Gd2Y7NiMoO13 (P-1)
functional: ML-DFT-r2SCAN
predicted Eg^dir: 0.8 eV

K₄Zr₄O₁₁ (Pm)
functional: ML-DFT-HSE06
predicted Eg^dir: 4.7 eV

Li₃Mn₂Al₃O₈ (R-3m)
functional: ML-r2SCAN+U
predicted Eg^dir: 3.1 eV

TlBrF₂ (P2₁/c)
functional: ML-DFT-HSE06
predicted Eg^dir: 2.4 eV

SrScBO₄ (P2₁/m)
functional: ML-DFT-HSE06
predicted Eg^dir: 5.7 eV

RbAgHgSe₂ (C2/m)
functional: ML-r2SCAN+rVV10
predicted Eg^dir: 0.5 eV

ZnMnTi(PO₄)₃ (R3c)
functional: ML-DFT-HSE06
predicted Eg^dir: 2.7 eV

RbAg₂GdCo₂O₈ (C2)
functional: ML-DFT-HSE06
predicted Eg^dir: 1.8 eV